Machine-learning estimates, not calculations

We ran ML-predicted HSE06 on P in place of one Si atom next to the Si vacancy in 4H-SiC [P63mc] (remark: shallow levels aren't counted) and found that its 0/-1 thermodynamic level (from VBM) is 1.85 eV.

When the nearest-neighbour pair of one Y atom in place of a host B atom and Ca substituting for B in bulk hexagonal BN is calculated with ML-HSE06 (remark: shallow levels aren't counted), the location of ε(0/-1) above the valence band edge is 2.58 eV.

When the As-on-P substitution and one Ta atom in place of a host In atom side by side in cubic InP [F-43m] is calculated with surrogate HSE06, the binding energy (positive if they attract) (As_P(0) + Ta_In(+2) → As_P–Ta_In(+2)) is 0.04 eV.

We ran surrogate HSE06 on a complex of substitutional I on the N sublattice and a Na atom occupying an Al site in wurtzite AlN (remark: shallow levels aren't counted) and found that its (0/-2) level measured from the valence band maximum is 5.28 eV.

When Hf at a Zr site paired with an extra, interstitial Zr atom in monoclinic ZrO2 [P21/c] is calculated with ML-estimated HSE06, the binding energy (positive if they attract) (Hf_Zr(0) + Zr_i(-1) → Hf_Zr–Zr_i(-1)) is 0.15 eV.

We ran ML-estimated HSE06 on As on Si's site next to B on Si's site in alpha-quartz SiO2 [P3221] and found that its binding energy (positive if they attract) (Fermi level at mid-gap) is 1.44 eV.

We ran ML-HSE06 on a nearest-neighbor pair of substitutional phosphorus on the aluminum sublattice and fluorine on the oxygen site in alpha-Al2O3 (remark: shallow levels aren't counted) and found that its transition level above valence band (-1/-3) is 6.76 eV.

We ran ML-predicted HSE06 on a Hf vacancy next to a Cu atom at an interstitial site in monoclinic HfO2 and found that its stabilization energy of the pair in v_Hf(-3) + Cu_i(+2) → v_Hf–Cu_i(-1) is 4.41 eV.

When the nearest-neighbour pair of the Al-on-Hf substitution and Mn on the Hf sublattice in HfZrO4 [Pc] (an ordered alloy) is calculated with ML-predicted HSE06 (remark: shallow levels aren't counted), the ε(-1/-2) referenced to the valence band edge is 2.1 eV.

We ran ML-predicted HSE06 on a nearest-neighbor pair of interstitial potassium and interstitial hydrogen in cubic diamond (C) and found that its charge-conserving binding energy for H_i(-1) + K_i(+1) → H_i–K_i(0) is 2.03 eV.

When a Be_i interstitial beside lanthanum at a titanium site in tetragonal SrTiO3 is calculated with estimated HSE06 (remark: shallow levels aren't counted), the +3/+2 level relative to the VBM is 0.49 eV.

We ran estimated r2SCAN on Mg_C bound to a nearest-neighbour C vacancy in rock-salt TiC and found that its migration barrier is 4.74 eV.

We ran ML-HSE06 on Be on Mo's site next to C on Mo's site in bulk 2H-MoS2 and found that its neutral complex dissociation energy is 0.94 eV.

We ran ML-predicted HSE06 on the Ca_Ga-K_Ga complex in wurtzite GaN and found that its binding energy (attraction positive) for Ca_Ga(0) + K_Ga(0) → Ca_Ga–K_Ga(0) is 0.93 eV.

When the Al_Sn-P_Sn complex in romarchite (SnO) is calculated with ML-predicted HSE06, the energy released by the reaction Al_Sn(+1) + P_Sn(+1) → Al_Sn–P_Sn(+2) is 0.16 eV.

When the nearest-neighbour configuration of a vacancy left by a missing Si atom and the S_N substitutional defect in beta-Si3N4 [P63/m] is calculated with ML-predicted HSE06, the neutral complex dissociation energy is 7.46 eV.